Calculated results with some random noise added

We ran approximate HSE06 on a defect pair of P replacing Si and a native O interstitial in alpha-quartz SiO2 (P3_221) and found that its binding energy (positive if they attract) (P_Si(+1) + O_i(-1) → P_Si–O_i(0)) is 1.5 eV.
When a defect pair of C replacing O and In replacing Hf in monoclinic HfO2 is calculated with approximate HSE06 (remark: the host may rearrange around C_O–In_Hf(+5); the host may rearrange around C_O(+6); C_O(+6) may not be converged), the binding energy (positive if they attract) (C_O(+6) + In_Hf(-1) → C_O–In_Hf(+5)) is 2.39 eV.
When a defect pair of a Sb substitutional and an interstitial C atom in diamond cubic Si (Fd-3m) is calculated with approximate HSE06, the binding energy (positive if they attract) (Sb_Si(+1) + C_i(-1) → Sb_Si–C_i(0)) is 0.52 eV.
We ran approximate HSE06 on a defect pair of Sr replacing Zr and Ti replacing Zr in monoclinic ZrO2 (P2_1/c) (remark: the host may rearrange around Sr_Zr–Ti_Zr(0); the host may rearrange around Sr_Zr(0)) and found that its binding energy (positive if they attract) (Sr_Zr(0) + Ti_Zr(0) → Sr_Zr–Ti_Zr(0)) is 0.39 eV.
We ran approximate HSE06 on a defect pair of Cl replacing O and N replacing O in monoclinic Ga2O3 and found that its binding energy (positive if they attract) (Cl_O(+1) + N_O(0) → Cl_O–N_O(+1)) is 0.27 eV.
We ran approximate HSE06 on Li on Ga's site next to P on N's site in wurtzite GaN (P63mc) (remark: Li_Ga–P_N can rearrange into a lower defect) and found that its binding energy (positive if they attract) (Fermi level at the conduction band's bottom) is 0.37 eV.
When a defect pair of a B-site vacancy and an interstitial H atom in hexagonal BN is calculated with approximate HSE06 (remark: v_B(-3) may not be converged; v_B can rearrange into a lower defect), the binding energy (positive if they attract) (Fermi level at the conduction band's bottom) is 1.85 eV.
We ran approximate HSE06 on C on Ge's site next to interstitial O in diamond-cubic Ge (Fd-3m) and found that its binding energy (positive if they attract) (between neutral defects) is 0.1 eV.
When a defect pair of Al replacing Si and an O-site vacancy in tetragonal HfSiO4 (I4_1/amd) is calculated with approximate HSE06, the binding energy (positive if they attract) (Al_Si(-1) + v_O(-2) → Al_Si–v_O(-3)) is -1.44 eV.
We ran approximate HSE06 on F on O's site next to a vacancy of O in cubic Y2O3 (Ia-3) and found that its binding energy (positive if they attract) (Fermi level at the conduction band's bottom) is 0.14 eV.
When a defect pair of Al replacing Ga and Si replacing Ga in monoclinic InGaZnO4 (P2/m) (modeled as an ordered alloy) is calculated with approximate HSE06, the binding energy (positive if they attract) (Fermi level at mid-gap) is 0.22 eV.
We ran approximate HSE06 on a defect pair of Ga replacing Al and La replacing Al in corundum (Al2O3) and found that its binding energy (positive if they attract) (between neutral defects) is 0 eV.